Estimated by a model fitted to DFT

Within ML-predicted HSE06, a pair made of substitutional Si on the As site and substitutional Al on the Ga site in ZB gallium arsenide is found to have a binding energy of the complex for Fermi energy at the conduction band edge (isolated defects minus complex) of -0.1 eV.